Machine-learning estimates, not calculations

When the Ba_{Al}–Crᵢ complex in rhombohedral perovskite AlLaO₃ is calculated with ML-estimated HSE06 (remark: shallow levels aren't counted), the (5+/4+) transition level above the valence band is 0.23 eV. When boron replacing copper adjacent to phosphorus replacing oxygen in cuprite cuprous oxide is calculated with ML-estimated HSE06, the E_bind (> 0 is attractive) for B_{Cu} (q = +1) + P_{O} (q = -1) ⇌ (B_{Cu}–P_{O}) (q = 0) is 1.46 eV.